Estimates, from a fitted model

# ML-estimated Young modulus [GPa]; ML-estimated Debye temperature [kelvin]; ML-estimated heat of formation [eV/atom]; ML-estimated bulk modulus B [GPa]
Er2Al2Fe5Si5C | 230 490 -0.52 160
Ir4Rh2 | 480 439 0.00 323
Ti0.72Zr0.28B2 | 555 1088 -1.1 243
HfFe2C0.02Si1.98 (Pbcm) | 270 452 -0.62 188
ScCo4Sn0.1Au0.9 | 180 353 -0.26 162
Er2Ni2Mg | 80 243 -0.37 73
Co2Mo0.98Fe0.02B4 | 420 768 -0.38 283
La0.4Ho2.6NbO7 | 190 435 -3.6 138
Ni0.37Y0.63 | 54 221 -0.34 58
LuNi0.82Co0.18Sb | 150 307 -0.9 103
Nb3.76Rh9.24 | 360 445 -0.50 261
Ti0.15V0.85C | 470 934 -0.60 279
Ti0.92In0.08 | 130 380 -0.08 104
Ru4C | 360 447 0.07 318
Ta6CrP3O24 | 170 438 -2.8 129
ZrTiV | 73 233 -0.04 103